# A fitted model's guesses for materials that may not exist

| Compound | Space group | System | Theory | Remark | Result |
|---|---|---|---|---|---|
| BaO-terminated BaSnO₃(001) (cubic perovskite structure)/Cu(111) interface | - | - | ML-r²SCAN+rVV10 with HSE06 band edges | - | n-SBH -0.07 eV |
| tantalum containing dissolved zinc at 700 kelvin | - | - | ML-r2SCAN | - | free energy of grain boundary segregation -0.81 eV |
| Na₂OF₂ | C2/m | neutral fluorine monovacancy, μ_F at the F-rich limit | ML-r2SCAN | - | formation energy 4.98 eV |
| ML SnS in contact with TiN(110) | - | - | ML-r²SCAN+rVV10 with HSE06 band edges | this method failed a lab check | n-SBH 1.05 eV |
| ML SnSe in contact with Os(10-10) | - | - | ML-r²SCAN+rVV10 | - | unrelaxed separation energy per unit area 3.29 J m⁻² |
| La₄Ir₃Au | Pmm2 | - | ML-r2SCAN | - | free-carrier plasma frequency 3.62 eV |
| TlCu3Ti2Se5 | Cmcm | at 300 K | ML-r²SCAN+rVV10 | - | k_L (no isotope scattering) 0.96 W/(m·K) |
| Sn/Sb0.6875Ge0.28125Sn0.03125 on Ge(110) | - | - | ML-HSE06+SOC | this method failed a lab check | valence band offset of Sn with respect to Sb₀.₆₈₇₅Ge₀.₂₈₁₂₅Sn₀.₀₃₁₂₅ -0.35 eV |
| LaCoGe2 | Cmcm | - | ML-r2SCAN | - | free-carrier plasma frequency 3.23 eV |
| Nb₂Co₃Rh₃ | Pmmm | (112) slab | ML-r2SCAN | - | H₂O adsorption energy (r2SCAN) -0.85 eV |
| TaVRhIr | I-4m2 | - | ML-r2SCAN | - | estimated energy band gap 0.00 eV |
| AuPS4 | P-1 | N on S's site | ML-DD-RSH-CAM | further charges may be stable | (1+/0) thermodynamic transition level above the valence band edge 0.55 eV |
| KBa₂GaS₄ | P2₁/m | (20-3) slab, from the bulk band edges | ML-HSE06 | - | ionisation energy 4.49 eV |
| Al₂TeSeCl₂ | Cm | - | ML-r²SCAN+rVV10 | - | estimated energy band gap 2.88 eV |
| LaFeO₃(100)/KBr(100) stack | - | - | ML-r²SCAN+rVV10 | this method failed a lab check | work of separation (WoS) 0.45 J m⁻² |
| Co2Rh4Ni5 | C2/m | - | ML-r2SCAN | - | formation energy per atom 0.04 eV per atom |